Estimates, from a fitted model

Columns: ML-estimated static relative permittivity; ML-estimated highest zone-centre phonon frequency [cm-1]; ML-estimated formation enthalpy [eV/atom]; ML-estimated mean atomic volume [Å³]; ML-estimated total thermal conductivity [W/mK]
Nd3P4Rb3S16: 11 570 -1.3 26 0.96
CrFe2O6Sb [P21/c, monoclinic]: 19 730 -1.8 10.4 5.0
Nd2Se7Zr2: 28 250 -1.8 25 0.88
Ba2Ge2S7Zn: 9 470 -1.3 26 1.15
LuO3Y: 17 630 -3.9 14.0 4.68
Ba2Ce0.0176DyMn0.0004NbO6.04: 41 810 -3.4 15.1 2.76
HoNbO6Ti [Pbcn, orthorhombic]: 25 870 -3.4 11.9 2.24
GaNaS2 [I-42d, tetragonal]: 9 380 -1.2 22 4.02
LaMg2SbO6: 15 730 -2.8 12.0 3.56
TlBr4: 9 240 -0.45 35 0.448
H3KSe2: 5.7 2600 -0.46 22 1.82
Sr5Ta3.76Nb0.24O15: 35 900 -3.3 13.4 1.60
CaGaGdO4: 14 710 -3.2 13.8 3.61
O4SbY: 13 760 -2.7 12.6 5.6
CuSc0.94Cd0.06O2: 11 720 -2.6 12.9 5.3
Ba3Mg0.96Nb2Cu0.04O9: 34 790 -3.2 13.6 2.49